{"compound": "tetragonal Zr2Ta2Ti4VPd19", "space_group": "I4/mmm", "method": "ML-r2SCAN", "predicted energy band gap [eV]": 0.00}